Estimated by a model fitted to DFT

We ran ML-predicted HSE06 on a Ca substitutional on In adjacent to a F substitutional on O in bixbyite In2O3 (Ia-3) and found that its binding energy (positive if they attract) (Fermi level at the host's own trapped hole's level) is 0.21 eV.
We ran ML-estimated HSE06 on F on O's site next to Ge on Sr's site in tetragonal SrTiO3 (I4/mcm) and found that its binding energy (positive if they attract) (F_O(+1) + Ge_Sr(+2) → F_O–Ge_Sr(+3)) is 0.08 eV.
When a Mg substitutional on Zn adjacent to a Mg substitutional on Zn in zincite (ZnO) is calculated with ML-estimated HSE06, the binding energy (positive if they attract) (Mg_Zn(0) + Mg_Zn(0) → Mg_Zn–Mg_Zn(0)) is -0.01 eV.
When Sc_i diffusion in zinc-blende ZnSe (F-43m) (charge state +1) is calculated with surrogate r²SCAN, the migration barrier is 1.08 eV.
We ran estimated HSE06 on Ru_i diffusion in monoclinic HfO2 (P21/c) (charge state 0) and found that its migration barrier is 2.63 eV.
We ran ML-estimated HSE06 on S on Si's site next to Ti on Si's site in 4H-SiC (P63mc) (remark: shallow levels aren't counted) and found that its transition level above valence band (+1/0) is 2.19 eV.
We ran surrogate HSE06 on Au migration by the interstitial mechanism in GaP (F-43m) (zinc-blende, charge +1) and found that its migration barrier is 0.5 eV.
We ran surrogate HSE06 on a Li substitutional on Sc adjacent to a W substitutional on Sc in bixbyite Sc2O3 (remark: shallow levels aren't counted) and found that its transition level above valence band (0/-1) is 3.64 eV.
When Ni migration by the interstitial mechanism in MoS2 (P63/mmc) (bulk 2H, charge +2) is calculated with ML-estimated r²SCAN, the migration barrier is 1.08 eV.
When a Ga substitutional on Si adjacent to a Li substitutional on Ge in zinc-blende SiGe (atomically ordered alloy) is calculated with ML-HSE06, the binding energy (positive if they attract) (Fermi level at the valence band's top) is 0.78 eV.
We ran ML-estimated HSE06 on a Li substitutional on B adjacent to a Sr substitutional on B in zinc-blende BAs (remark: shallow levels aren't counted) and found that its transition level above valence band (+1/0) is 0.49 eV.
When a Sn substitutional on Al adjacent to a Zr substitutional on Al in B3 AlAs is calculated with ML-predicted HSE06 (remark: shallow levels aren't counted), the transition level below conduction band (+1/0) is 0.41 eV.
When a K substitutional on Hf adjacent to an Y substitutional on Hf in zircon-type HfSiO4 is calculated with ML-estimated HSE06, the binding energy (positive if they attract) (K_Hf(+1) + Y_Hf(-1) → K_Hf–Y_Hf(0)) is 0.25 eV.
We ran ML-HSE06 on a La substitutional on Ga adjacent to Cr at an interstitial site in hexagonal GaN and found that its binding energy (positive if they attract) (Fermi level at mid-gap) is 0.38 eV.
We ran ML-estimated HSE06 on a vacancy of N next to interstitial Cr in wurtzite AlN (P63mc) (remark: shallow levels aren't counted) and found that its transition level above valence band (+4/+3) is 0.08 eV.
We ran ML-predicted r²SCAN on the Te–vacancy pair moving on the O sublattice in bixbyite Y2O3 (Ia-3) (charge state 0) and found that its migration barrier is 3.06 eV.
When Ta_i diffusion in wurtzite BeO (P63mc) (charge state +3) is calculated with ML-predicted HSE06, the migration barrier is 2.02 eV.
When Ru migration by the interstitial mechanism in Ge (Fd-3m) (diamond-cubic, charge 0) is calculated with surrogate r²SCAN, the migration barrier is 0.65 eV.
We ran surrogate HSE06 on Al on W's site next to Br on Se's site in 2H-WSe2 (P63/mmc) and found that its binding energy (positive if they attract) (Al_W(-1) + Br_Se(+1) → Al_W–Br_Se(0)) is 0.77 eV.
When substitutional B adjacent to F at an interstitial site in diamond (C) is calculated with ML-estimated HSE06, the binding energy (positive if they attract) (Fermi level at the conduction band's bottom) is -1.4 eV.
We ran estimated r²SCAN on Cd_i diffusion in rhombohedral TaLiO3 (R3c) (charge state +2) and found that its migration barrier is 1.76 eV.
We ran ML-HSE06 on a Ga substitutional on Cd adjacent to a Sr substitutional on Cd in zinc-blende CdTe and found that its binding energy (positive if they attract) (Ga_Cd(+1) + Sr_Cd(0) → Ga_Cd–Sr_Cd(+1)) is 0.11 eV.
We ran estimated HSE06 on Cu on Si's site next to interstitial Cu in alpha-quartz SiO2 (P3221) and found that its binding energy (positive if they attract) (Cu_Si(-3) + Cu_i(+1) → Cu_Si–Cu_i(-2)) is 3.63 eV.
We ran ML-predicted HSE06 on the Te–vacancy pair moving on the O sublattice in θ-Al2O3 (C2/m) (charge state +2) and found that its migration barrier is 3.05 eV.